Estimates, from a fitted model

# ML-estimated formation enthalpy [eV atom⁻¹]; ML-estimated Debye temperature θ_D [kelvin]; ML-estimated fusion temperature [kelvins]
Ni₆SnP₄Br₆ | -0.56 200 903
OF₃ (P3̄1m, no. 162) | -0.13 160 109
samarium oxide fluoride (Pmmn, no. 59) | -4.18 390 2396
BLuNi4 | -0.49 400 1723
FeAg₂GeS₄ | -0.42 240 1101
Sm2H8O7 | -1.94 400 874
FeSi₂Cl₁₀ | -1.37 190 436
TaCu₁.₈₆As₀.₁₄ | -0.07 310 1563
La₄S₅ | -2.44 270 2185
Pb₀.₉₅Ni₀.₀₅O | -1.13 170 1063
AlFePt₂ | -0.69 300 1605
HgH₁₂Cl₂O₆ | -0.93 240 472
O₃Sc (P6₃/mmc, no. 194) | -2.43 570 1529
ditungsten nitride | -0.18 410 2592
AlH₄KO₄ | -1.84 440 795
ScCr₂ | 0.01 420 1735
K₂PtF₄ | -2.32 230 889
Rh₃Sb | -0.33 310 1686
strontium fluorotitanate | -3.83 340 979
HfAl0.21Zn2.79 | -0.31 310 1371
RbCuS (P4/nmm, no. 129) | -0.86 220 1048
Na₅Fe₃I₁₄ | -0.85 120 647
EuNI | -1.42 180 1227
ordered Al₀.₇₅In₀.₂₅P | -0.65 440 1864